Within ML-DFT (r2SCAN), Sc3Ru5 (Cmmm) is found to have a 700–1350 nm absorption cross section per volume of a sphere in water in the small-particle limit of 3.45 μm²/μm³.
Sc2HfF6 (C2/m) was studied in ML-r2SCAN+rVV10 shifted to the HSE06 gap, where its direct-transition absorption coefficient α(589 nm) equals 20.2 per μm.
Sc2GeO5 (Pnma) (for T = 300 K) was studied in ML-DFT (r2SCAN), where its median heat-carrier speed equals 3.95 km/s.
Within ML-DFT (r2SCAN), LaZn2SnP (Pmm2) is found to have a lowest plasmon energy ħω_pl of 13.4 eV.
Within ML-DFT (r2SCAN), a neutral Zn-site vacancy in Cu3Zn (Fm-3m) (zinc-rich environment) is found to have a formation energy before geometry optimization of 1.54 eV.
Ta8H22Br4Ir2Pb (P21/c) was studied in ML-r2SCAN+rVV10, where its C13 equals 27 GPa.
Within ML-r2SCAN+rVV10, Cs2CaPaTe4 (P2/m) is found to have an electron effective mass mn* (density of states) of 5.9 m_e.
Ag2CdTeS4 (Pmn21) was studied in ML-HSE06+D3, where its cell volume per atom equals 23.3 Å3/atom.
Nb2O5 (niobia) (P41212) was studied in ML-DFT (r2SCAN), where its electron eff. mass (ab plane) equals 2.82 m_e.
Within ML-r2SCAN with HSE06's shift, amorphous magnesium tantalum silicon lanthanum oxynitride (Ta/(Mg+Ta+Si+La) = 0.34, Si/(Mg+Ta+Si+La) = 0.05, La/(Mg+Ta+Si+La) = 0.04, N/(N+O) = 0.05) (remark: a learned potential made the glass; this method failed a lab check) is found to have a refractive index at 633 nm of 1.912.
Within ML-DFT (r2SCAN), LaMnGe (Pnma) is found to have a lowest plasmon energy ħω_pl of 13.6 eV.
Within ML-DFT (r2SCAN), ScGa3N4 (Cm) is found to have a maximum longitudinal g coefficient of 48 mV m/N.
the Zr(0001) (P63/mmc)/HfGeO4(001) (I41/a) interface was studied in ML-r2SCAN+rVV10, where its smallest cross-interface atomic separation equals 2.11 Å.
Ac2Ti2O7 (I41/a) was studied in ML-r2SCAN+U, where its cV(298 K) equals 0.336 J/(g K).
La2Pd4PtGe3 (I-4m2) was studied in ML-DFT (r2SCAN), where its reflectance at the dip equals 39.6 %.
Cs3GaSe3 (C2/m) was studied in ML-r2SCAN + SOC, where its valence-band spin-splitting energy equals 0.00 meV.